tetragonal BaMgGe (P42/mmc) was studied in ML-DFT-r2SCAN, where its shear-wave speed c_s equals 2.44 km/s.

Pt6InGa5 (P-62m) was studied in ML-DFT-r2SCAN, where its shear-wave speed c_s equals 1.87 km/s.

Within ML-DFT-r2SCAN, Ti2Ru3Ir3 (Pm) is found to have a shear-wave speed c_s of 3.14 km/s.

Within ML-DFT-r2SCAN, CaSrIr (P4/nmm) is found to have a shear-wave speed c_s of 1.73 km/s.